Rough figures, taken from calculations and perturbed at random

At the approximate HSE06 level, F on O's site next to Ti on Hf's site in monoclinic HfO2 (space group P21/c) shows a complex binding energy for EF at midgap (positive means attraction) of 0.14 eV.